Q: What does ML-r²SCAN give for VNbCaO6 (P3, no. 143) (300 K)?
A: The lattice thermal conductivity κ_pure of isotopically pure material is 4 W m⁻¹ K⁻¹.

Q: What does ML-r2SCAN+U give for SrFe(TeO4)2 (P-1) (at 300 K)?
A: The lattice thermal conductivity κ_pure of isotopically pure material is 2.6 W m⁻¹ K⁻¹.

Task: estimate the ML-r2SCAN+rVV10 result for NaLuRuH6 (F-43m).
Answer: isotope-pure κph at room temperature, averaged over directions (BTE, r2SCAN) 10 W m⁻¹ K⁻¹

Q: What does ML-r²SCAN give for Cd5Be10Ba3Sb12 (P-3m1, no. 164) (300 K)?
A: The lattice thermal conductivity κ_pure of isotopically pure material is 2.9 W m⁻¹ K⁻¹.

Task: estimate the ML-r2SCAN+rVV10 result for Pt3Ta2S8 (Pbam, no. 55) (temperature: 300).
Answer: isotope-pure κph at room temperature, averaged over directions (BTE, r2SCAN) 17 W m⁻¹ K⁻¹

Task: estimate the ML-r2SCAN+U result for TiNiTeO6 (P-31c, no. 163) (300 K).
Answer: lattice thermal conductivity κ_pure of isotopically pure material 7 W m⁻¹ K⁻¹

Task: estimate the ML-r²SCAN result for GaNaP2 (P21/c, no. 14).
Answer: isotope-pure κph at room temperature, averaged over directions (BTE, r2SCAN) 2.9 W m⁻¹ K⁻¹

Task: estimate the ML-r²SCAN result for Sm2Mo4O15 (P-1).
Answer: isotope-pure κph at room temperature, averaged over directions (BTE, r2SCAN) 1.0 W m⁻¹ K⁻¹